Q: What does ML-r²SCAN+rVV10 with HSE06 band edges give for Pm-3m TbZn(100) on R-3m LiRhO2(0001) (remark: this method failed a lab check; 4f levels left out)?
A: The electron barrier is 0.63 eV.

Task: estimate the ML-r²SCAN+rVV10 result for cubic lanthanum hexaboride (111)/orthorhombic SrSn(010) (remark: this method failed a lab check).
Answer: work of separation 0.94 J/m²

Q: What does an ML model of a dielectric-dependent hybrid + spin-orbit coupling give for the β-Al0.75Ga1.25O3/β-Al0.25In0.5Ga1.25O3 heterojunction on a (−201) β-Ga2O3 substrate (remark: this method failed a lab check)?
A: The hole barrier from the first layer into the second is -0.47 eV.

Task: estimate the ML-r2SCAN meta-GGA result for Ca3CuIrC6 (C2/c) (remark: without LO-TO splitting).
Answer: top optical phonon 1751 cm⁻¹